Source of all values: a machine-learned model estimating the named method's output, not calculations or measurements. Some random noise has been added.

Result for Ru (0001) bonded to CaF₂ (111) with 9.0e14 atoms/cm² of F in between (remark: this method failed a lab check: a work of adhesion's change between two substrates), ML-estimated r2SCAN+rVV10 level, work of separation after relaxation: about 0.7 J/m2.
Our ML-estimated r2SCAN estimate of the interface segregation energy (lowest-energy interface site minus semiconductor bulk site) for an interface between amorphous Al₂Si₂O₇ and Ge (001) containing H at an interstitial site (remark: an idealized interface; a learned potential made the glass) is about -1.75 eV.
Entry for RuB₂ (110) covered first with 12.9 C atoms per square nanometre and then with Sb (0001) (remark: not checked against measurements): ML-estimated r2SCAN separation energy per unit area (after relaxation, impurity kept on the side that minimizes the energy) = 0.4 J/m2.
Using ML-estimated HSE06, we find that the pairing energy (energy released on pairing) for neutral pair from neutral constituents for a sulfur–sodium defect pair (S_{O}–Na_{i}) in HZO (Pc, ordered alloy) is about 0.32 eV.
The ML-estimated r2SCAN number for the interface segregation energy (referenced to the dopant inside the semiconductor, negative if the best interface site attracts it) of an extra Co atom between lattice sites placed at the HfN (rock salt)-on-Si (001) interface (remark: an idealized interface) is about -1.8 eV.
At the ML-estimated HSE06 level, the complex binding energy (positive means attraction) for neutral defects for the Sn–P complex (Sn(Zr)–P(O)) in monoclinic zirconium oxide (#14) is 0.89 eV.
System: one S atom in an interstitial position at the interface between Rh₂Ge and SiGe (001) (remark: an idealized interface); functional: ML-estimated r2SCAN; interface segregation energy: -2.31 eV.
With exchange and correlation described by ML-estimated HSE06, the binding energy (positive if they attract) (between neutral defects) for Bi on O's site next to F on O's site in monoclinic ZrO2 (P21/c) is 2.22 eV.
Method: ML-estimated r2SCAN+rVV10; property: work of separation; structure: Re (0001) deposited over 1.0e15 O atoms per square centimetre on Hf-terminated SrHfO₃ (010) (remark: this method failed a lab check: a work of adhesion's change between two substrates); value: 1.0 J/m2.
The ML-estimated HSE06 data give the pair binding energy for neutral pair from neutral constituents (energy cost of separating the pair) for Bi on O's site next to interstitial O in anatase TiO2 (I41/amd) as about 3.5 eV.
The predicted interfacial work of separation (both surfaces relaxed, impurity retained by the one that binds it more strongly) for the CuAu (101)/LiF (001) interface after the addition of N at 11.4 atoms per nm² (remark: this method failed a lab check: a work of adhesion's change between two substrates), using ML-estimated r2SCAN+rVV10, is 0.6 J/m2.
What does ML-estimated r2SCAN give for the work of separation after relaxation of the Cu (111)/Ta-terminated tungsten carbide-type TaN (0001) boundary decorated with 0.78 ML of C (remark: not checked against measurements)? 2.78 J/m2.
According to ML-estimated r2SCAN, the interfacial work of separation for Au (111) on NbSi₂ (112̄1) with B at 12.1 atoms per nm² trapped beneath the film (remark: not checked against measurements) equals about 1.12 J/m2.
If you need the total binding energy (energy released on assembling the neutral cluster from isolated neutral defects) for the vacancy-centred ZnPV cluster in diamond-cubic Ge (Fd-3m), ML-estimated HSE06 gives 2.4 eV.
